According to ML-HSE06+SOC, the Si/Si0.1875Ge0.71875Sn0.09375 heterojunction, coherently strained to (110)-oriented Si (remark: this method failed a lab check) has a barrier height for electrons going from Si to Si0.1875Ge0.71875Sn0.09375 of -0.08 eV.